Neural-network predictions for possibly hypothetical materials (not calculations).

Calculations on monolayer MoS2 on In(001) with ML-r2SCAN+rVV10 with HSE06 band edges (remark: this method failed a lab check) yield an n-type SBH of 0.34 eV.
Calculations on amorphous B40Mo40W12Ga8 with ML-r2SCAN (remark: a learned potential made the glass) yield an energy of formation from the elements of -0.03 eV/atom.
Calculations on LaScPt₂ [C2/c] with ML-r2SCAN yield an electron-phonon resistivity at 300 K of 40.3 μΩ cm.
With ML-r2SCAN+rVV10, we obtain for PdAs₂(110) (Pa3̄) on top of Cu₃NbS₄(110) (P4̄3m) (remark: this method failed a lab check) an interface separation energy of 0.90 J/m^2.
With ML-r2SCAN+rVV10 with HSE06 band edges, we obtain for the Ti(0001)–Si₃N₄(101̄0) (α-silicon nitride type) interface an n-type SBH of 3.22 eV.
Calculations on CaLa8MgSi6O26 [P3] with ML-r2SCAN yield a bulk modulus B of 124 GPa.
With ML-r2SCAN with HSE06's shift, we obtain for a-Ag₈Se₉₂ (remark: a learned potential made the glass; this method failed a lab check) an estimated E_Tauc of 1.02 eV.
Calculations on LaRh2Zn2 [I4/mmm] with ML-r2SCAN yield an electron-phonon resistivity at 300 K of 24.4 μΩ cm.
Calculations on LaCoGeN [P4/nmm] with ML-r2SCAN yield a bulk modulus B of 131 GPa.
With ML-r2SCAN, we obtain for the HfCoGa₂ (301) surface [I4mm] an Ead of H using r²SCAN of -0.79 eV.
Calculations on C₁₁H₆O₃ [C2/c] with ML-r2SCAN yield an average linear thermal expansivity at T = 300 K of 17.8 10⁻⁶/K.
With ML-r2SCAN with HSE06 band edges, we obtain for Nb3Sn on Si(001), with segregated Ca (remark: this method failed a lab check) an n-type SBH of 0.25 eV.